# Surrogate-model predictions for known or invented materials

Q: What does ML-r2SCAN meta-GGA give for tetragonal NaMgRhF<sub>6</sub> (P4<sub>2</sub>nm, No. 102)?
A: The m<sub>h</sub>* is 23.4 m_e.

Task: estimate the ML-r2SCAN+rVV10 result for monoclinic BaAg<sub>6</sub>Te<sub>4</sub> (Cm, No. 8).
Answer: m<sub>h</sub>* 0.43 m_e

Q: What does ML-r2SCAN meta-GGA give for RbSi3BiO8 (C2)?
A: The m<sub>h</sub>* is 3.4 m_e.

Q: What does ML-r2SCAN meta-GGA give for Gd2HfO5 (Pnma)?
A: The m<sub>h</sub>* is 3.18 m_e.

Task: estimate the ML-r2SCAN+rVV10 result for C4H8ClN3O (P21/c).
Answer: m<sub>h</sub>* 7.1 m_e

Task: estimate the ML-r2SCAN meta-GGA result for orthorhombic Cd<sub>3</sub>TiO<sub>2</sub>(BO<sub>3</sub>)<sub>2</sub> (Pmc2<sub>1</sub>, No. 26).
Answer: m<sub>h</sub>* 3.4 m_e

Q: What does ML-r2SCAN meta-GGA give for rhombohedral Bi<sub>6</sub>O<sub>8</sub>Te (R-3, No. 148)?
A: The m<sub>h</sub>* is 2.31 m_e.

Q: What does ML-r2SCAN meta-GGA give for triclinic Na<sub>2</sub>Ga<sub>3</sub>P<sub>3</sub>Cl<sub>4</sub>O<sub>8</sub> (P-1, No. 2)?
A: The m<sub>h</sub>* is 6.7 m_e.

Q: What does ML-r2SCAN+rVV10 give for triclinic S<sub>13</sub>H<sub>14</sub>O<sub>4</sub> (P-1, No. 2)?
A: The m<sub>h</sub>* is 8.9 m_e.

Task: estimate the ML-r2SCAN+rVV10 result for CsRbSiPo2S (C2/m).
Answer: m<sub>h</sub>* 1.17 m_e

Q: What does ML-r2SCAN, averaged at 300 K, over all directions give for trigonal BaMnP<sub>2</sub>S<sub>8</sub> (P-3, No. 147)?
A: The mean hole effective mass m<sub>h</sub>* is 1.15 m_e.

Task: estimate the ML-r2SCAN meta-GGA result for monoclinic BaSrY<sub>2</sub>S<sub>5</sub> (C2/m, No. 12).
Answer: m<sub>h</sub>* 0.93 m_e